Surrogate-model predictions

ML-predicted r2SCAN+rVV10 predicts that a Co2MnSi(110) (Fm-3m)/FePt(001) (P4/mmm) stack has a work of separation (WoS) of 4.53 J m-2.